Estimates for ideal, clean interfaces

estimated r²SCAN+rVV10 predicts that a film of Mg (0001) on ZnO (11−20) (wurtzite structure) (remark: this method failed a lab check: a work of adhesion's change between two substrates) has an ideal work of separation of 1.42 J/m2.
estimated r²SCAN+rVV10 gives C15 NdPt2 (100) deposited on cubic ZnSe (100) (remark: this method failed a lab check: work of separation) an ideal work of separation of 2.06 J/m2.
estimated r²SCAN+rVV10 gives a film of Li (110) on TiSi2 (001) (C54 structure) (remark: this method has passed no lab check, and failed one on pairs that react) an ideal work of separation of 1.73 J/m2.
estimated r²SCAN+rVV10 predicts that hexagonal PtSb (10-10) deposited on trigonal Ni2In3 (10-10) has an ideal work of separation of 1.83 J/m2.
estimated r²SCAN+rVV10 gives La(001) on SiC(110) (zinc blende structure) (remark: this method failed its lab check) an ideal work of separation of 2.79 J/m2.
estimated r²SCAN+rVV10 gives cubic TmAu (111) deposited on tetragonal MoO2 (101) an ideal work of separation of 3.07 J/m2.
estimated r²SCAN+rVV10 gives monoclinic HfZrO4 (001) [ferroelectric hafnia (100)] deposited on HfO2 (010) (Pbca) an ideal work of separation of 3.78 J/m2.
estimated r²SCAN+rVV10 gives P-3m1 AgScSe2(10-10) on C2/m Zn2V2O7(110) an ideal work of separation of 1.06 J/m2.
estimated r²SCAN+rVV10 predicts that cubic InP (100) deposited on tetragonal InGaAs2 (001) [zincblende (100)] has an ideal work of separation of 1.78 J/m2.
estimated r²SCAN+rVV10 gives tetragonal SrGa4 (101) deposited on pyrite-type PdAs2 (111) an ideal work of separation of 2.04 J/m2.
estimated r²SCAN+rVV10 gives hexagonal ZrB2 (11-20) deposited on body-centered tetragonal In (001) an ideal work of separation of 2.02 J/m2.
estimated r²SCAN+rVV10 predicts that Pmc21 AlGaN2(010) [wurtzite (10-10)] on I4/mmm Th2N2Te(103) has an ideal work of separation of 1.28 J/m2.
estimated r²SCAN+rVV10 predicts that R-3m PtCoO2(0001) on R-3m RbSmS2(10-11) (remark: this method failed a lab check: work of separation) has an ideal work of separation of 1.97 J/m2.
estimated r²SCAN+rVV10 gives hexagonal TaB2 (0001) deposited on monoclinic NbAs2 (20-1) an ideal work of separation of 3.85 J/m2.
estimated r²SCAN+rVV10 predicts that cubic ZrRu (110) deposited on cubic LaRh2 (110) has an ideal work of separation of 3.44 J/m2.
estimated r²SCAN+rVV10 gives fcc Au (111) deposited on C40 TaGe2 (0001) an ideal work of separation of 2.35 J/m2.